To the reader: each result here is what a machine-learned model estimates the named functional would give, not a calculation or measurement. Some random noise has been added.

Going by estimated r2SCAN, the relaxed separation energy per unit area for the Ta(110)/Sc$_2$O$_3$(110) boundary decorated with a sheet density of 1.3e15 Zr atoms per cm² (remark: not checked against measurements) should be 1.6 J/m2.
The estimated r2SCAN functional places the segregation energy (negative when the best interface site is more stable than a site inside the semiconductor) for the Mo_i defect sitting between the Hf film and the Si(100) surface (remark: an idealized interface) at -2.3 eV.
The estimated r2SCAN prediction for the segregation energy of CaGe$_2$ on Si(111) with substitutional Ga at the interface (remark: an idealized interface) is -0.4 eV.
Density functional theory with estimated r2SCAN puts the interfacial segregation energy (energy at the preferred interface site, taking the semiconductor interior as zero) for the Pt interstitial at the buried interface of Ir-covered Si(110) (remark: an idealized interface) at about -1.9 eV.
If estimated HSE06 is used for an interstitial Co atom bound to a vacant site bordered by four S in substitutional positions in Ge (germanium) (remark: all defects neutral), the resulting incremental interstitial binding energy is about 1.61 eV.
